compound & symmetry & functional & ΔE_f [eV atom⁻¹] \\
\hline
Ca4Sb2O9 & P321 & ML-DFT (r2SCAN) & -2.60 \\